Surrogate-model predictions

We ran surrogate HSE06 on a nearest-neighbor pair of interstitial Fe and Si in place of one Be atom in wurtzite BeO (P63mc) (remark: shallow levels aren't counted) and found that its +3/+2 ionization level above the VBM is 3.63 eV.
We ran ML-estimated r2SCAN on Fe migration by the interstitial mechanism in MgO (Fm-3m) (rock-salt, charge +3) and found that its migration barrier is 0.84 eV.